Predictions of a model fitted to DFT for materials that may not exist.

We ran ML-r2SCAN meta-GGA on lithium metavanadate (No. 161) and found that its largest clamped film e31f is 4.9 C/m².
When Ca1 Ni3 Te4 (No. 40) is calculated with ML-PBEsol+U, the largest clamped film e31f is 0.58 C/m².
We ran ML-r2SCAN+rVV10 and r2SCAN on C10H24IN2CuO5 (No. 5) and found that its largest clamped film e31f is 0.128 C/m².
We ran ML-r2SCAN+rVV10 and r2SCAN on sodium tetrachlorogallate (No. 19) and found that its largest clamped film e31f is 0.109 C/m².
When gallium metaphosphate (No. 9) is calculated with ML-r2SCAN meta-GGA, the largest clamped film e31f is 0.213 C/m².
When In5Ga15Cu20Te16Se24 (P1) is calculated with ML-r2SCAN meta-GGA, the largest clamped film e31f is 0.067 C/m².
We ran ML-r2SCAN meta-GGA on La4Ga3InSe8 (P1) and found that its largest clamped film e31f is 0.56 C/m².
We ran ML-r2SCAN+U and HSE06 on Ge1 O14 P4 Si1 (No. 4) and found that its largest clamped film e31f is 0.150 C/m².
We ran ML-r2SCAN meta-GGA on yttrium tungstate (No. 32) and found that its largest clamped film e31f is 0.188 C/m².
When Mn3 Ra1 S3 Se3 (No. 38) is calculated with ML-r2SCAN+rVV10 and r2SCAN, the largest clamped film e31f is 0.193 C/m².
We ran ML-r2SCAN+rVV10 and r2SCAN on Mg3 S2 Se9 Zn7 (No. 9) and found that its largest clamped film e31f is 0.126 C/m².
We ran ML-r2SCAN meta-GGA on Mo1 O11 Pb1 Sn3 (No. 81) and found that its largest clamped film e31f is 0.72 C/m².
When Ag1 Ge1 In1 Te4 (No. 82) is calculated with ML-r2SCAN+rVV10 and r2SCAN, the largest clamped film e31f is 0.192 C/m².
When SrCl2 (P63mc) is calculated with ML-r2SCAN+rVV10 and r2SCAN, the largest clamped film e31f is 0.320 C/m².
When In3 O8 P2 (No. 220) is calculated with ML-r2SCAN meta-GGA, the largest clamped film e31f is 1.76 C/m².
We ran ML-r2SCAN+U and HSE06 on Fe1 Ga4 Na1 O8 (No. 8) and found that its largest clamped film e31f is 0.57 C/m².